- monoclinic TiZn2Ru6 (space group C2/m): ML-r2SCAN estimated band gap Eg 0.00 eV
- monoclinic Cd2Lu6TeS3 (space group C2/m): ML-r2SCAN estimated band gap Eg 0.00 eV
- monoclinic Zn12Ti6Hf3GdN21 (space group Cm): ML-r2SCAN estimated band gap Eg 2.04 eV
- orthorhombic InRb5O4 (space group Pmn21): ML-r²SCAN+rVV10 estimated band gap Eg 2.11 eV
- tetragonal Zn4Au2Sc (space group P42/mnm): ML-r2SCAN estimated band gap Eg 0.00 eV
- trigonal In3Zn4AlMn4S16 (space group P31m): ML-r2SCAN estimated band gap Eg 0.00 eV
- tetragonal VCs3Cl7 (space group P4/mbm): ML-r²SCAN+U+rVV10 estimated band gap Eg 0.86 eV
- triclinic Ti3EuNd2Cl3O9 (space group P-1): ML-PBEsol (remark: 4f levels left out) estimated band gap Eg 0.00 eV
- cubic B4C3Mg (space group Pm-3m): ML-r2SCAN estimated band gap Eg 0.00 eV
- orthorhombic CuSi2 (space group Cmce): ML-r2SCAN estimated band gap Eg 0.00 eV
- monoclinic Re4Ca3Ba4GeN14 (space group C2/m): ML-r2SCAN estimated band gap Eg 1.69 eV
- Li2In (space group P-3m1): ML-r2SCAN estimated band gap Eg 0.00 eV